amorphous Si93Ti7 oxynitride with 14% N by an ML model of a learned potential -> specific mass 2.38 g/cm³
Ag2InBTe4 in I-4, (110) surface, from the bulk band edges by ML-r2SCAN+rVV10 -> ionisation energy 5.15 eV